{"formula": "Ni5SnO7", "sg": "P1", "xc": "ML-r2SCAN+U", "predicted bandgap energy [eV]": 2.23}
{"formula": "Ba3Bi19N7", "sg": "C2", "xc": "ML-r²SCAN", "predicted bandgap energy [eV]": 0.00}
{"formula": "SnO(001) covered by RbI(100)", "xc": "ML-r2SCAN+rVV10", "remark": "this method failed a lab check", "ideal work of separation [J/m2]": 0.17}
{"formula": "MgSe0.625S0.375/InSb0.4375P0.5625 heterojunction (substrate: AlP0.5Sb0.5(110))", "xc": "ML-HSE06 + SOC", "remark": "this method failed a lab check", "E_c(InP0.5625Sb0.4375) - E_c(MgS0.375Se0.625) [eV]": -0.70}
{"formula": "amorphous Hf65Ba28Al7 oxynitride with 35% N", "xc": "ML-r2SCAN with HSE06's shift", "remark": "a learned potential made the glass; this method failed a lab check", "predicted band gap energy by the Tauc method [eV]": 3.50}
{"formula": "Ti5Al4", "sg": "P63/mcm", "case": "neutral Ti vacancy defect, Ti-rich chemical potentials", "xc": "ML-r²SCAN", "formation energy [eV]": 1.92}
{"formula": "Ta2Nb3Mo2C3", "sg": "Cm", "xc": "ML-r²SCAN", "predicted bandgap energy [eV]": 0.00}
{"formula": "InFeN2", "sg": "Pmc21", "case": "neutral Fe vacancy defect, Fe-rich chemical potentials", "xc": "ML-r²SCAN", "formation energy [eV]": 4.68}
{"formula": "ordered Si2Te0.4Se0.6", "sg": "P2/c", "xc": "ML-r²SCAN", "shear modulus G [GPa]": 21.6}
{"formula": "ZnSiAs2(101) covered by hexagonal MoS2(0001)", "xc": "ML-r2SCAN+rVV10", "remark": "this method failed a lab check", "ideal work of separation [J/m2]": 0.25}
{"formula": "Pd5CdP(100) surface", "sg": "P4/mmm", "xc": "ML-r²SCAN", "work function Φ [eV]": 4.46}
{"formula": "CaBi2SiO6", "sg": "Cccm", "xc": "ML-r²SCAN", "shear modulus G [GPa]": 39.7}
{"formula": "Li3Mn4CuP4", "sg": "P21/m", "case": "Li and P on each other's sites, charge: 0", "xc": "ML-r²SCAN", "site-exchange energy for two neighboring atoms [eV]": 2.52}
{"formula": "V3As2Ga", "sg": "P4/mmm", "xc": "ML-r²SCAN", "enthalpy of formation [eV atom⁻¹]": -0.41}
{"formula": "Au2YF8", "sg": "C2/m", "xc": "ML-r2SCAN+rVV10", "remark": "without LO-TO splitting", "highest-frequency Γ mode without LO–TO splitting [cm⁻¹]": 572}
{"formula": "Ti3AlC2 on Si(001), with segregated Zn", "xc": "ML-r²SCAN", "interface energy [J/m2]": -0.41}